a-Hf0.73Si0.15Ta0.12O2.06 / ML-r2SCAN with HSE06's shift (remark: a learned potential made the glass; this method failed a lab check) / estimated Tauc-plot optical bandgap 5.18 eV
a-SiCaYOxNy (Si:Ca:Y = 50:32:18, O:N = 64:36) / ML-r2SCAN with HSE06's shift (remark: a learned potential made the glass; this method failed a lab check) / estimated Tauc-plot optical bandgap 4.65 eV
PbHfO3/La0.5Bi0.5Al0.5Ga0.5O3 on SrTiO3(001) / an ML model of a dielectric-dependent hybrid+SOC (remark: this method failed a lab check) / conduction-band offset (second layer minus the first layer) 0.51 eV
Fm-3m Ca(110) on Ia-3 La2O3(110) / ML-r2SCAN+rVV10 with HSE06 band edges (remark: this method failed a lab check) / n-type Schottky barrier height 0.54 eV
CuTcO4 in Cmcm, No. 63, (001) surface plane / ML-r2SCAN+U+rVV10 / ionization potential (IP) 6.19 eV
PbSnS2 in Pc, No. 7 / ML-r2SCAN+rVV10 / conduction-band effective mass 0.30 m₀
Sr2AlTaO6 in P4/mmm, No. 123 / ML-r2SCAN / G-modulus 126 GPa
a-SiWOxNy (Si:W = 84:16, O:N = 19:81) / ML-r2SCAN+rVV10 (remark: a learned potential made the glass) / modulus of elasticity in tension 203 GPa
K2PbIn2O6 in C2/m, No. 12 / ML-r2SCAN / valence-band hole effective mass 4.3 m₀
Lu4Zr7TaP8 in P-3m1, No. 164, (01-12) surface plane / ML-RPBE / CO adsorption energy (RPBE) -2.41 eV
Ba2SrCO5 in I4/mcm, No. 140, (112) surface plane / ML-r2SCAN / γ_surf 0.66 J m⁻²
Zn0.75Mg0.25O/Al0.875In0.125N heterostructure, (0001) orientation, at the in-plane lattice constant of GaN / ML-HSE06+SOC (remark: this method failed a lab check) / valence-band offset (first layer minus the second layer) 0.32 eV
MnFe2IrO6 in R3, No. 146 / ML-r2SCAN+U (remark: without LO-TO splitting) / highest optical phonon frequency at Γ 635 cm⁻¹
CaHo2S4 in Pnma / ML-r2SCAN / ε_s 15.9
InP0.625As0.375/Al0.375In0.625As heterostructure, (001) orientation, at the in-plane lattice constant of In0.125Al0.875As / ML-HSE06+SOC (remark: this method failed a lab check) / conduction-band offset (second layer minus the first layer) 0.27 eV
NaRh2Sb in Fm-3m / ML-r2SCAN / formation enthalpy -0.30 eV per atom
Ag (111) on a B-ended MgB2 (10−14) (aluminium diboride structure) substrate / ML-r2SCAN+rVV10 (remark: this method failed a lab check) / ideal work of separation (W_sep) 1.77 J m⁻²
TaIr3Ga4 in P63/m, No. 176, (Ga_Ir + Ir_Ga) defect complex, charge: 0 / ML-r2SCAN / energy required to interchange two atoms on nearby lattice sites 1.67 eV
TlGeAsO6 in P2/m, No. 10, neutral Va(O), O-rich / ML-r2SCAN / energy of formation 2.20 eV
YAuSnTe3 in P21/m, No. 11 / ML-HSE06 / estimated electronic band gap 0.81 eV
Ba3InSe4Br in I4/mcm, No. 140, B(Se) / ML-r2SCAN+rVV10 with HSE06 band edges (remark: further charges may be stable) / trap level E_t − E_v (+/0) 1.63 eV
BaTe2As2 in I4/mmm, No. 139 / ML-PBEsol / bulk resistivity at room temperature 42.1 μΩ·cm
Te2PbO6 in P21/c, No. 14, Va(O) / an ML model of the study of a defect (r2SCAN, against HSE06's band edges) (remark: further charges may be stable) / mid-gap defect formation energy in the most favourable chemical-potential limit 0.86 eV
MgSe (100)/A15 W (100) interface / ML-r2SCAN+rVV10 (remark: this method failed a lab check) / separation work 1.94 J m⁻²
amorphous Ge61As13Sb26 / an ML model of a learned potential / mass density (ρ) 5.21 g/cc
Li2HgGeSe2S2 in Pmn21, No. 31, (120) surface plane / ML-r2SCAN / ionization potential (IP) 5.89 eV
a-Zr0.93Hf0.07O2 / ML-r2SCAN+rVV10 (remark: a learned potential made the glass) / per-atom formation energy -3.67 eV per atom
a-Al0.86Zr0.14O1.57 / ML-r2SCAN+rVV10 (remark: a learned potential made the glass) / per-atom formation energy -3.29 eV per atom
Rh, isolated Ga impurity / ML-r2SCAN / enthalpy of solution from the pure element -1.23 eV
La3Al5O12 garnet, neutral Va(O), O-rich / ML-HSE06 / energy of formation 6.63 eV
Na4ScCr3Si4O16 in P2, neutral O vacancy, O-rich / ML-r2SCAN+U / energy of formation 5.69 eV
LaPt2 on InAs(001) / ML-r2SCAN / interface energy per unit area 0.11 J m⁻²